# Surrogate-model predictions for materials that may not exist (not calculations)

With ML-r2SCAN meta-GGA, we obtain for crystalline SiMoC2 on amorphous HfSiO4 with 2 O/nm² between them (remark: a learned potential made the glass; this method failed a lab check) an effective work function of 4.2 eV.
With ML-r2SCAN meta-GGA, we obtain for crystalline Mo₃AlN₄ in contact with HfO₂, with 2 O/nm² at the interface (remark: a learned potential made the glass; this method failed a lab check) an effective work function of 4.3 eV.
Calculations on OsTi in contact with ZrO₂ with ML-r2SCAN meta-GGA (remark: a learned potential made the glass; this method failed a lab check) yield an effective work function of 3.9 eV.
Calculations on V₃Ba in contact with ZrO₂ with ML-r2SCAN meta-GGA (remark: a learned potential made the glass; this method failed a lab check) yield an effective work function of 3.6 eV.